Crystal	Space group	Theory	Vibrational free energy (200 K) [meV/atom]
orthorhombic BiAgCl4	Imma	ML-r2SCAN+U	-16
monoclinic Li2Ge2O3	C2/m	ML-r2SCAN meta-GGA	55
Cs2MnSiO4	Pc	ML-r2SCAN+U	38
hexagonal Hf4MnS8	P63/mmc	ML-r2SCAN meta-GGA	20
cubic In7Co16Sc6	Fm-3m	ML-r2SCAN meta-GGA	9
orthorhombic Pd3Ir3NiS14	Imm2	ML-r2SCAN meta-GGA	31
orthorhombic sodium permanganate (NaMnO4)	Pnma	ML-r2SCAN meta-GGA	55
monoclinic AlCoN2	C2/c	ML-r2SCAN meta-GGA	77
NdGaOS2	Pca21	ML-r2SCAN meta-GGA	29
tetragonal Si2GeAs2P4O15	I4/mmm	ML-r2SCAN+U	85
BiOBr	Pmmn	ML-r2SCAN+U+rVV10	6
tetragonal MnKP	P4/nmm	ML-r2SCAN+rVV10	13